# Values estimated by a neural network for materials that may not exist (not calculations)

We ran ML-r2SCAN on NdOs2Si2 (I4/mmm) and found that its mass-specific isochoric heat capacity at 298 K is 0.191 J/(g K).

We ran ML-r²SCAN+rVV10 on Ba2AgZn3Sb4 (P-4m2) and found that its optical reflectivity R at 550 nm is 47.3 %.

We ran ML-r2SCAN on YScPt4Ga2 (P21/m) and found that its elastic constant C13 is 110 GPa.

When Sr9Sn10Ge5 (P-1) is calculated with ML-r2SCAN, the interband ε_2 at 1.5 eV is 16.5.

We ran ML-r2SCAN on HfFeIn6 (P4/mmm) and found that its density of states at the Fermi level with spin-orbit coupling is 0.434 per eV per atom.

We ran ML-r²SCAN+rVV10 on C8H16Au2N8Cr (C2/m) and found that its elastic constant C33 is 27 GPa.

When Ga3Fe2Cu4Ni8 (I-43d) is calculated with ML-r2SCAN, the absorption cross section per unit volume of a small sphere in water from 700 to 1350 nm is 4.75 μm²/μm³.

We ran ML-r2SCAN on BaZr8SnN7 (Cmcm) and found that its optical reflectivity R at 633 nm is 57.2 %.

We ran ML-r²SCAN+rVV10 on Hf3Se2 (P2/m) and found that its elastic constant C66 is 69.5 GPa.

We ran ML-r²SCAN shifted to the HSE06 gap on Sc2Ag2O2SeS (P4mm) and found that its long-wavelength Δn is 0.053.

When KTaO4 (I41/a) is calculated with ML-r²SCAN shifted to the HSE06 gap, the η_max of an ideal 0.5 μm thick solar cell (direct transitions only) is 0.0 %.

We ran ML-r²SCAN+rVV10 with HSE06 band edges on K on Se's site in Rb4Th2(La2Se6)3 (P-1) (in the growth that favours it most) (remark: further charges may be stable) and found that its formation energy at the VBM for charge state -1 is 3.36 eV.

When LaAg3Si (P4/nmm) is calculated with ML-r2SCAN, the elastic constant C66 is 26.6 GPa.

We ran ML-r2SCAN on Mg3Al2Cu4Ag3Pd4 (I4/mmm) and found that its plasmonic figure of merit −ε′/ε″ at 633 nm is 2.09.

When Ba3YScO6 (R-3c) is calculated with ML-r2SCAN, the universal anisotropy factor A_U is 0.33.

When LuNi5Ge3B2 (P-31m) is calculated with ML-r2SCAN, the interband ε_2 at 3 eV is 12.7.

When Ca4NiTaO8 (Cmmm) is calculated with ML-r²SCAN+U, the VB1–VB2 splitting in the spin channel of the VBM is 0.559 eV.

We ran ML-r²SCAN+U on Cu2Pa4O11 (C2221) (temp. 300 K) and found that its thermal diffusivity due to phonons is 0.72 mm²/s.

We ran ML-r2SCAN on Se2CuVO7 (P-1) and found that its predicted change in band gap per unit volumetric strain is 0.15 eV.

We ran ML-r2SCAN on Ta4SiB (P4/mcc) and found that its longitudinal wave speed c_L is 5.61 km/s.

When Na in an interstitial position (Na_i) in o-hafnium(IV) oxide (Pca21) is calculated with ML-r²SCAN, against HSE06's band edges, the ionisation energy of the defect's deepest level with respect to the closer band edge is 0.85 eV.

We ran ML-r2SCAN on strontium gallate (SrGa2O4) (Imma) and found that its average LO phonon energy is 57.0 meV.

We ran ML-r²SCAN+rVV10 on Hf2PS2 (R-3m) and found that its longitudinal wave speed c_L is 3.64 km/s.

We ran ML-r²SCAN+U on Lu2NiIrO6 (P21/c) and found that its Weiss constant θ is 4 K.